Estimates, from a fitted model

Each compound, then its ML-estimated characteristic Debye temperature [K]
OsY<sub>2</sub>: 228
Sr<sub>0.4</sub>Eu<sub>0.6</sub>AsLi<sub>3</sub>: 283
Lu<sub>0.99</sub>Y<sub>0.01</sub>Ni<sub>0.68</sub>Si<sub>3.13</sub>: 474
PrTiSi: 316
HfCo<sub>2</sub>Si: 406
cubic Li<sub>3</sub>Ta<sub>2</sub>Al<sub>18</sub> (Fd-3m, #227): 437
TiNbCoTa: 294
Ca<sub>3</sub>AlAs<sub>3</sub>: 317
NbReGe: 317
ZnCa<sub>2</sub>Mn<sub>4</sub>GeAs<sub>6</sub>: 281
Ba<sub>2.67</sub>La<sub>0.16</sub>Sn<sub>0.84</sub>Sb<sub>2.33</sub>Se<sub>8</sub>: 187
AlCoSi: 579
Mg2SbN3 (Cmc21): 534
SrLa<sub>2</sub>Sn<sub>5</sub>As<sub>2</sub>Ru<sub>2</sub>: 236
CO2Pt2Sm: 275
VCrSe<sub>2</sub>O<sub>8</sub>: 386
HgSb: 140
PTaTiVZr: 371
SrInAu<sub>2</sub>: 169
Nd2VSi2: 334
cubic Ca<sub>3</sub>Sn<sub>3</sub>Fe<sub>2</sub>O<sub>12</sub> (Ia-3d, #230): 528
Ca<sub>5</sub>Bi<sub>0.06</sub>As<sub>2.94</sub>O<sub>12</sub>F: 449
NbZrHoHfFe: 237
LaS<sub>3</sub>As: 254
CuSbSe: 223
Ba<sub>2</sub>Cu<sub>3</sub>ScO<sub>7</sub>: 406
SmSi2Ni (Cmmm): 444
CdIr3N: 270
orthorhombic Bi<sub>3</sub>Cu (Pnma, #62): 122
HoSn0.95Pd2O0.05: 225
Ir<sub>0.8928</sub>Rh<sub>0.0372</sub>Te<sub>2</sub>: 225
trigonal GeGa<sub>3</sub>BTe<sub>7</sub> (P-3m1, #164): 178